ML-r2SCAN meta-GGA predicts that Au2Ni8HfCa [Pbam] has an unscreened Drude plasma frequency ħω_p of 3.23 eV.
ML-r2SCAN meta-GGA predicts that Ag2Mg4La3 [C2/m] has an unscreened Drude plasma frequency ħω_p of 2.83 eV.